Calculated results with some random noise added

beta-Ga2O3, Ca in place of one Ga atom paired with an extra, interstitial Li atom; approximate HSE06; neutral binding energy: 4.11 eV
ferroelectric orthorhombic HfO2, C_O substitution paired with a H atom at an interstitial site; approximate HSE06 (remark: the host may rearrange around C_O–H_i(+7); C_O–H_i(+7) may not be converged; the host may rearrange around C_O(+6); C_O(+6) may not be converged); stabilization energy of the pair in C_O(+6) + H_i(+1) → C_O–H_i(+7): -1.08 eV